Surrogate-model predictions

crystal, symmetry, system, theory, result
polar orthorhombic HfO2, -, Al on Hf's site next to interstitial Mn, ML-estimated HSE06, binding energy at E_F = the host's own trapped hole's level 1.37 eV
4H-SiC, P63mc, "Te on C's site next to vanadium (V, which isn't a vacancy) on Si's site", estimated hybrid DFT (HSE06), binding energy of the complex (isolated defects minus complex) for neutral pair from neutral constituents 2.13 eV
zinc-blende GaAs, -, Al occupying one Ga site directly beside a single Fe atom replacing Ga, ML-estimated HSE06, neutral binding energy 0.03 eV
InGaZnO4, P2/m, "Zr_Ga-Zr_In pair, an ordered alloy", estimated HSE06, fixed-charge binding energy for Zr_Ga(+1) + Zr_In(+1) → Zr_Ga–Zr_In(+2) -0.07 eV
α-Al2O3, -, nearest-neighbor pair of an O interstitial and an As atom occupying an O site, ML-estimated HSE06, complex binding energy for total charge +4 2.24 eV
zinc-blende GaSb, -, K on Ga's site next to interstitial H, ML-HSE06, complex binding energy with E_F at the conduction band's bottom 0.43 eV
beta-Si3N4, P63/m, P on the Si site beside Hf at a Si site, surrogate HSE06, "complex binding energy, Hf_Si(-2) + P_Si(-1) → Hf_Si–P_Si(-3) 1.08 eV"
quartz-type GeO2, -, Ga_Ge-Fe_i complex, surrogate HSE06, binding energy (positive if they attract) (Ga_Ge(-1) + Fe_i(+2) → Ga_Ge–Fe_i(+1)) 2.25 eV
Si2N2O, Cmc21, nearest-neighbor pair of I at an O site and F in place of one N atom, ML-estimated HSE06, binding energy (positive if they attract) (F_N(-2) + I_O(-1) → F_N–I_O(-3)) 0.41 eV
wurtzite AlN, P63mc, Na_Al-Mn_i complex, ML-estimated HSE06, complex binding energy with E_F at the valence band's top 2.11 eV
monoclinic ZrO2, -, substitutional Mn on the Zr sublattice next to a K interstitial, estimated HSE06, binding energy (attraction positive) for Mn_Zr(-2) + K_i(0) → Mn_Zr–K_i(-2) 1.09 eV
zinc-blende BAs, -, nearest-neighbor pair of Sc substituting for B and In replacing a B atom, ML-HSE06, complex binding energy for total charge 0 -0.05 eV
wurtzite GaN, -, Fe_Ga-Ta_Ga complex, ML-estimated HSE06, pair binding energy at total charge +1 0.91 eV
HfZrO4, Pc, "titanium at a hafnium site next to substitutional tungsten on the hafnium sublattice, an ordered alloy", estimated HSE06, binding energy of the complex formed via Ti_Hf(0) + W_Hf(0) → Ti_Hf–W_Hf(0) 0.11 eV
bulk hexagonal BN, -, Mg_B-Cr_i complex, estimated HSE06, binding energy (Fermi level at the conduction band's bottom) 0.93 eV
diamond-cubic Ge, Fd-3m, S_Ge-Na_i pair, estimated HSE06, binding energy for all-neutral constituents 0.65 eV
C, Fd-3m, "interstitial C next to interstitial vanadium (V, which isn't a vacancy)", estimated hybrid DFT (HSE06), pairing energy (energy released on pairing) for (C_{i}–vanadium_{i})× formed from C_{i}× + vanadium_{i}× 5.61 eV
cuprite Cu2O, -, Zn on the Cu sublattice immediately neighbouring substitutional Ge on the Cu site, surrogate HSE06, equilibrium binding energy at the valence band's top -0.33 eV
c-Si, -, As_Si-Cr_i complex, estimated HSE06, energy released by the reaction As_Si(+1) + Cr_i(0) + e⁻ → As_Si–Cr_i(0) 0.16 eV
bixbyite In2O3, -, S on O's site next to interstitial Fe, ML-predicted HSE06, complex binding energy with E_F at the host's own trapped hole's level -3.56 eV
β-Ga2O3, -, B on Ga's site next to Te on O's site, estimated HSE06, neutral complex dissociation energy 1.05 eV
hexagonal La2O3, -, O on La's site next to interstitial Cl, ML-estimated HSE06, defect-pair binding energy for O_La(-1) + Cl_i(-1) → O_La–Cl_i(-2) 1.72 eV
rhombohedral LaAlO3, -, W_Al-K_i complex, estimated HSE06, charge-neutral pair binding energy 0.71 eV
zinc-blende InP, F-43m, complex of substitutional Li on the In sublattice and a W atom occupying an In site, ML-HSE06, binding energy of the pair in charge state +1 1.7 eV
litharge-type SnO, -, "nearest-neighbor pair of an extra, interstitial hydrogen atom and silver replacing a tin atom", surrogate HSE06, binding energy (positive if they attract) (Ag_Sn(-1) + H_i(+1) → Ag_Sn–H_i(0)) 0.64 eV
zinc-blende AlAs, F-43m, first-neighbour pair formed by the Ag-on-Al substitution and the O_i defect, ML-HSE06, binding energy (attraction positive) for Ag_Al(-2) + O_i(0) → Ag_Al–O_i(-2) 0.05 eV
bulk 2H-WSe2, -, Mg_W-F_i pair, ML-HSE06, binding energy at E_F = mid-gap 0.29 eV
alpha-quartz SiO2, P3221, Br_O substitutional defect immediately neighbouring the Sn_Si substitutional defect, ML-HSE06, binding energy (positive if they attract) (Br_O(+1) + Sn_Si(0) + h⁺ → Br_O–Sn_Si(+2)) 0.59 eV
ZrSiO4, I41/amd, Se on O's site next to W on Zr's site, estimated HSE06, pair binding energy at total charge 0 0.58 eV
zinc-blende ZnS, F-43m, first-neighbour pair formed by a single Re atom replacing Zn and the P-on-Zn substitution, estimated HSE06, fixed-charge binding energy for P_Zn(-1) + Re_Zn(+1) → P_Zn–Re_Zn(0) 1.02 eV
tungstenite (WS2), P63/mmc, "Re atom occupying a W site paired with an extra, interstitial Cr atom", estimated HSE06, binding energy (positive if they attract) (Re_W(0) + Cr_i(+1) → Re_W–Cr_i(+1)) 0.69 eV
zinc-blende GaP, -, Zn at a Ga site next to Zn in place of one Ga atom, surrogate HSE06, equilibrium binding energy at the valence band's top 0.04 eV